Q: What does ML-r2SCAN meta-GGA give for Cu5Ga2Sc2La (space group P-3c1, no. 165)?
A: The density is 6.64 g/cm^3.

Task: estimate the ML-r2SCAN meta-GGA result for Ga2PdO5 (space group C2/m, no. 12).
Answer: density 5.80 g/cm^3

Q: What does ML-r2SCAN meta-GGA give for CuPdNi3 (space group C2/m, no. 12)?
A: The density is 9.9 g/cm^3.

Task: estimate the ML-r2SCANh result for CrIn2O6 (space group P321, no. 150).
Answer: density 6.17 g/cm^3